None of the values below was calculated or measured; each is a machine-learned estimate of what the named method would yield. Some random noise has been added.

The entry for Ru on the Sr sublattice as a nearest neighbour of a single Ti interstitial in SrTiO3 (I4/mcm) records the ML-predicted HSE06 binding energy (energy released when two neutral defects form a neutral pair) as 5.12 eV.
Density functional theory with ML-predicted HSE06 puts the defect-pair binding energy for Cr at a site normally held by Si and interstitial Cu side by side in ZrSiO4 (remark: all defects neutral) at 4.6 eV.
For S on the N sublattice and the Pt interstitial side by side in wurtzite GaN (remark: all defects neutral), the pairwise binding energy expected from ML-predicted HSE06 is about 1.09 eV.
For the binding energy of the 1NN complex of an extra Pt atom between lattice sites with the La-on-Ga substitution in GaAs (remark: all defects neutral), ML-predicted HSE06 yields 1.65 eV.
ML-predicted HSE06 predicts the binding energy (energy released when two neutral defects form a neutral pair) for the centre in zinc-blende ZnSe resulting from the capture of Hf at an interstitial site by an empty Se lattice site to be 2.6 eV.
Using ML-predicted HSE06, we find that the binding energy (separated minus paired, all defects neutral) for Zn at a site normally held by La and the C-on-O substitution on neighbouring sites in hexagonal La2O3 is about 0.8 eV.
For a system consisting of the 1NN complex of Br on the O sublattice with the V_In defect in crystalline InGaZnO4, with Ga and Zn ordered in rows, the ML-predicted HSE06 pair stabilization energy (energy saved by combining two neutral defects into a neutral complex) is 4.31 eV.
The binding energy (neutral pair relative to its separate neutral parts, positive if bound) for substitutional Ca on the Mo site with a single Si atom replacing Mo as its nearest neighbour in bulk 2H-MoS2, according to ML-predicted HSE06, is 0.79 eV.
With exchange and correlation described by ML-predicted HSE06, the pair binding strength (energy by which the neutral pair lies below its separate neutral constituents) for interstitial Na as a nearest neighbour of a single Si atom replacing Sb in GaSb (F-43m) is 0.9 eV.
Density functional theory with ML-predicted HSE06 puts the binding energy (drop in energy from two distant neutral defects to one neutral pair) for cubic BN containing Fe occupying one B site and Al at an interstitial site as nearest neighbours at about 4.70 eV.
The ML-predicted HSE06 complex binding energy (sum of the two neutral formation energies minus that of the neutral pair) for Ti at an interstitial site as a nearest neighbour of the H interstitial in zinc-blende ZnTe is about 1.9 eV.
